Estimates for ideal, clean interfaces

Calculations on ZrSi2(010) [Cmcm] on a LuS(100) [Fm-3m] substrate with ML-r2SCAN+rVV10 yield an ideal work of separation of 3.3 J/m^2.